Learned estimates of DFT results (not simulated directly).

## C2/m Ni3Sn4(100) on P21/c Bi2O3(010)
ML-r²SCAN+rVV10 with HSE06 band edges results
remark: this method failed a lab check
p-type Schottky barrier: 2.11 eV

## Ta<sub>2</sub>C (01-11) [P-3m1]/Sb<sub>2</sub>Te<sub>2</sub>Se (0001) [R-3m]
ML-r²SCAN+rVV10 with HSE06 band edges results
remark: this method failed a lab check
p-type Schottky barrier: 0.42 eV

## W (111) [Pm-3n]/PbSe (100) [Fm-3m]
ML-r²SCAN+rVV10 with HSE06 band edges results
remark: this method failed a lab check
p-type Schottky barrier: 0.38 eV

## NbIr (101) [P4/mmm]/Ag<sub>2</sub>ZnSnS<sub>4</sub> (001) [I-42m]
ML-r²SCAN+rVV10 with HSE06 band edges results
remark: this method failed a lab check
p-type Schottky barrier: 0.91 eV

## Ru<sub>5</sub>Si<sub>3</sub> (010) [Pbam]/K<sub>3</sub>Sb (0001) [P6<sub>3</sub>/mmc]
ML-r²SCAN+rVV10 with HSE06 band edges results
remark: this method failed a lab check
p-type Schottky barrier: 1.05 eV

## TiSe<sub>2</sub> (0001) [P-3m1]/In<sub>4</sub>Te<sub>3</sub> (010) [Pnnm]
ML-r²SCAN+rVV10 with HSE06 band edges results
remark: this method failed a lab check
p-type Schottky barrier: -0.26 eV

## Pt (111) [Fm-3m]/C (100) [Fd-3m], lattice match 4
ML-r²SCAN+rVV10 with HSE06 band edges results
remark: this method failed a lab check
p-type Schottky barrier: 1.03 eV

## Au (110) [Fm-3m]/CaF<sub>2</sub> (110) [Fm-3m]
ML-r²SCAN+rVV10 with HSE06 band edges results
remark: this method failed a lab check
p-type Schottky barrier: 4.88 eV